Values estimated by a neural network.

Cr/Si(110) contact, with Sb segregated at the interface by ML-r2SCAN with HSE06 band edges (remark: this method failed a lab check) -> n-SBH 0.3 eV
ReSi/β-Ga2O3(100) contact by ML-r2SCAN with HSE06 band edges (remark: this method failed a lab check) -> n-SBH 0.3 eV
PdSn3/GaP(100) contact by ML-r2SCAN with HSE06 band edges (remark: this method failed a lab check) -> n-SBH 1.3 eV
Mo2B/ZnO(000-1) contact by ML-r2SCAN with HSE06 band edges (remark: this method failed a lab check) -> n-SBH 0.0 eV